These calculated values have been blurred a little, so none is exact

monoclinic hafnium(IV) oxide, Mg-W pair (Mg(Hf)–W(Hf)) by approximate HSE06 -> E(-2/-3) - E_VBM 5.31 eV
monoclinic zirconium(IV) oxide [P2₁/c, no. 14], Cl dopant on an O site by approximate HSE06 -> E(+1/0) - E_VBM 4.62 eV
hafnium(IV) silicate [I4₁/amd, no. 141], P-Si pair (P(Si)–Si(Hf)) by approximate HSE06 (remark: P_Si–Si_Hf(-4) may not be converged; P_Si–Si_Hf(-5) can rearrange into a lower defect; P_Si–Si_Hf(-5) may not be converged; the host may rearrange around P_Si–Si_Hf(-4)) -> E(-4/-5) - E_VBM 6.67 eV
diamond (carbon), P-Si pair (P(C)–Si(C)) by approximate HSE06 (remark: the host may rearrange around P_C–Si_C(-3)) -> E(-1/-3) - E_VBM 5 eV